## Ni9CuAu2 (space group P3m1)
ML-DFT-r2SCAN results
interband contribution to ε_2 at 1.5 eV: 25

## La2BeSiO6 (space group P4/mbm)
ML-DFT-HSE06 results
sub-bandgap reflectance: 0.11

## RuMgBi2O6 (space group R3)
ML-r²SCAN shifted to the HSE06 gap results
direct absorption coefficient at 589 nm: 9 per μm

## GaZr2P2 (space group C2/m)
ML-DFT-r2SCAN results
smallest intraband plasma frequency: 2.7 eV